# ML estimates for possibly hypothetical materials (not calculations)

When Pm-3m VIr3(110) on F-43m BAs(110) is calculated with ML-r²SCAN+rVV10 (remark: this method failed a lab check), the work of separation is 3.6 J/m^2.